Sr8CuAu2 [C2/m, No. 12], paired Au-on-Sr and Sr-on-Au antisites, charge: 0; ML-r2SCAN; energy required to interchange two atoms on nearby lattice sites 1.83 eV
Sr2InNbO6 [Fm-3m], (110) surface, from the bulk band edges; ML-HSE06; E_vac − E_VBM 7.22 eV
Ca6Ga9Ir8 [Immm, No. 71]; ML-r2SCAN; predicted E_gap 0.00 eV
NiMn2Te2 [Ibam, No. 72], (110)-oriented surface, from the bulk band edges; ML-HSE06; E_vac − E_VBM 4.87 eV
trigonal MgCl2(0001) deposited on PuBr3-type DyCl3(001); ML-r2SCAN+rVV10 (remark: this method failed a lab check); work of separation 0.14 J/m2
SrHg3Sb8O24 [P21, No. 4]; ML-r2SCAN; shear modulus μ 62 GPa
Pt2Al3Ge [Pnma, No. 62]; ML-r2SCAN; predicted E_gap 0.00 eV
amorphous Zn43In39Hf18 oxide; ML-r2SCAN (remark: a learned potential made the glass); static relative permittivity 16.1
Ag2MnGeF6 [R3, No. 146]; ML-r2SCAN+U; shear modulus μ 8.7 GPa
film of rock-salt MgO(100) on cubic Ba2MgWO6(100); ML-r2SCAN+rVV10 with HSE06 band edges; barrier height for holes going from the film to the substrate 0.50 eV
La2Ga2Ge3 [C2/m, No. 12]; ML-r2SCAN, quasi-harmonic to first order; r²SCAN orientation-averaged coefficient of linear thermal expansion at 300 K 13.0 ppm/°C
IrO2(110)/SnSe2 monolayer contact; ML-r2SCAN+rVV10; unrelaxed separation energy per unit area 0.70 J/m2
Na2HfSi2O7 [P-1], Pb on Hf's site, in the growth that favours it most; ML-r2SCAN with HSE06 band edges (remark: further charges may be stable); midgap formation energy 0.91 eV
Sn2GeSe6 [I4/mcm, No. 140]; ML-r2SCAN+rVV10; isotopically pure average lattice thermal conductivity at 300 K (r2SCAN, BTE) 0.88 W m-1 K-1
Ge2ScO5 [P-1, No. 2]; ML-r2SCAN+U+rVV10; ΔH_f -2.44 eV atom⁻¹
Cd3Ga on amorphous HfO2; ML-r2SCAN (remark: a learned potential made the glass); unrelaxed interfacial separation energy per unit area 0.62 J/m2
amorphous SiO2/HfO2 gate stack with 75% W–25% Ce oxide dipole layer; ML-r2SCAN (remark: a learned potential made the glass; this method failed a lab check; the HfO2 is largely crystalline); threshold-voltage change (ΔV_TH) -0.393 V
β-Ta2N(0001) deposited on cubic SnTe(100); ML-r2SCAN+rVV10 (remark: this method failed a lab check); work of separation 2.74 J/m2
Cs2AuGa7 [R-3m, No. 166]; ML-r2SCAN+rVV10; predicted E_gap 0.00 eV
GeSn (Sn fraction 0.125)/GaSb heterostructure grown on In0.49Ga0.51As(001); ML-HSE06 + SOC (remark: this method failed a lab check); barrier height for holes going from the first layer to the second layer -0.17 eV
Ca4N2HBr [R-3m, No. 166]; ML-r2SCAN; B_0 60 GPa
NaSbO3/SrSnO3 heterostructure grown on LaGaO3(001); an ML model of a dielectric-dependent hybrid + SOC (remark: this method failed a lab check); barrier height for electrons going from the first layer to the second layer 1.49 eV
Cs6H2Br3Cl [C2/m, No. 12]; ML-r2SCAN+rVV10; CBM effective mass 0.72 m0
Ti3V10O16 [Pm-3n, No. 223], (310)-oriented surface, from the bulk band edges; ML-r2SCAN+U; E_vac − E_VBM 3.33 eV